a-B₀.₈La₀.₂O₁.₅/4H-SiC gate stack
functional: ML-r²SCAN with hybrid band edges
remark: a learned potential made the glass; this method failed a lab check
electron injection barrier: 2.6 eV

amorphous Si0.7Ti0.3O2 on monolayer MoSe2
functional: ML-r²SCAN with hybrid band edges
remark: a learned potential made the glass; this method failed a lab check
electron injection barrier: 1.1 eV

amorphous Dy0.9Si0.1O1.55 on Si
functional: ML-r²SCAN with hybrid band edges
remark: a learned potential made the glass; this method failed a lab check; 4f levels left out
electron injection barrier: 1.7 eV

a-Al₂Ti₂O₇/ML molybdenum disulfide gate stack
functional: ML-r²SCAN with hybrid band edges
remark: a learned potential made the glass; this method failed a lab check
electron injection barrier: 1.0 eV

a-Zr₀.₉Ta₀.₁O₁.₇₆N₀.₂/InAlAs₂ gate stack
functional: ML-r²SCAN with hybrid band edges
remark: a learned potential made the glass; this method failed a lab check
electron injection barrier: 1.1 eV

a-Al₂Hf₂O₇/indium arsenide gate stack
functional: ML-r²SCAN with hybrid band edges
remark: a learned potential made the glass; this method failed a lab check
electron injection barrier: 3.6 eV

a-Al₂Si₂O₇/InGaAs₂ gate stack
functional: ML-r²SCAN with hybrid band edges
remark: a learned potential made the glass; this method failed a lab check
electron injection barrier: 4.2 eV

a-Zr₀.₇Zn₀.₃O₁.₂₄N₀.₃₁/silicon gate stack
functional: ML-r²SCAN with hybrid band edges
remark: a learned potential made the glass; this method failed a lab check
electron injection barrier: 0.9 eV

a-Si₀.₅Sn₀.₅O₁.₇₁N₀.₁₉/gallium arsenide gate stack
functional: ML-r²SCAN with hybrid band edges
remark: a learned potential made the glass; this method failed a lab check
electron injection barrier: 0.5 eV

a-Ga₀.₆Ti₀.₄O₁.₄₆N₀.₁₆/4H-SiC gate stack
functional: ML-r²SCAN with hybrid band edges
remark: a learned potential made the glass; this method failed a lab check
electron injection barrier: -0.1 eV

a-Be₀.₈Zr₀.₂O₁.₂/ML tungsten diselenide gate stack
functional: ML-r²SCAN with hybrid band edges
remark: a learned potential made the glass; this method failed a lab check
electron injection barrier: 2.3 eV

a-Sm₀.₆Al₀.₄O₁.₀₉N₀.₂₇/4H-SiC gate stack
functional: ML-r²SCAN with hybrid band edges
remark: a learned potential made the glass; this method failed a lab check; 4f levels left out
electron injection barrier: 0.3 eV

amorphous Y0.6Ge0.4O1.7 on InGaAs2
functional: ML-r²SCAN with hybrid band edges
remark: a learned potential made the glass; this method failed a lab check
electron injection barrier: 2.3 eV

amorphous Si0.7La0.3O1.35N0.34 on GaN
functional: ML-r²SCAN with hybrid band edges
remark: a learned potential made the glass; this method failed a lab check
electron injection barrier: 2.8 eV

a-Si₀.₉Al₀.₁O₁.₁₉N₀.₅₁/InAlAs₂ gate stack
functional: ML-r²SCAN with hybrid band edges
remark: a learned potential made the glass; this method failed a lab check
electron injection barrier: 2.9 eV

a-Lu₂O₃/ML molybdenum ditelluride gate stack
functional: ML-r²SCAN with hybrid band edges
remark: a learned potential made the glass; this method failed a lab check
electron injection barrier: 2.6 eV